Surrogate-model predictions for possibly hypothetical materials:

ML-r2SCAN+U run on Y2FeCrO6 (#14) finished: elastic shear modulus = 96 GPa
ML-r2SCAN meta-GGA run on interface between Zr3Ru and amorphous SiO2 (remark: a learned potential made the glass; this method failed a lab check) finished: effective gate work function φm,eff = 3.60 eV
ML-r2SCAN+rVV10 with HSE06 band edges run on HfSe2 monolayer contacted by TaN(110) (remark: this method failed a lab check) finished: Schottky barrier Φn = 0.14 eV
ML-r2SCAN meta-GGA run on CsFeZnF6 (#149) finished: predicted bandgap energy = 2.59 eV
ML-r2SCAN meta-GGA run on SrNbGa2Si2 (P42/mmc), (100) surface finished: work function φ = 3.85 eV
ML-r2SCAN meta-GGA run on HoCoSi (#129) finished: electron-phonon resistivity at 300 K = 32.1 uOhm cm
ML-r2SCAN+rVV10 run on CaS(100) (Fm-3m) grown on LaMg3(100) (Fm-3m) (remark: this method failed a lab check) finished: ideal work of separation (W_sep) = 0.91 J/m^2
ML-r2SCAN meta-GGA run on α-Ga2O3(11-20)/ZrOs2 interface finished: interface energy = -2.08 J/m^2